Formula & Space group & Functional & Modulus of elasticity in shear [GPa] \\
\hline
tetragonal SiPdGa2 & #123 & ML-r2SCAN & 21 \\
La4Y2Cu3P3Ti6 & Cmcm & ML-r2SCAN & 38 \\
hexagonal Na3F & #193 & ML-r²SCAN+D3 & 6 \\
orthorhombic CaScTi2CuSi & #44 & ML-r2SCAN & 44 \\
tetragonal Sc2Ga3Ni & #87 & ML-r2SCAN & 61 \\
cubic CoAlCr4S8 & #216 & ML-r2SCAN & 46 \\
La4AsNi3 & Amm2 & ML-r²SCAN+rVV10 & 18 \\
rhombohedral AgFeAl4S8 & #160 & ML-r2SCAN & 36 \\
orthorhombic NbVMo3 & #63 & ML-r2SCAN & 90 \\
monoclinic Ti2GaGe & #11 & ML-r2SCAN & 76 \\
Cr3Al3C5 & P4/mmm & ML-r²SCAN+rVV10 & 143 \\
Ca2Pu3Al3Ga2C4N6 & R-3m & ML-r2SCAN & 97 \\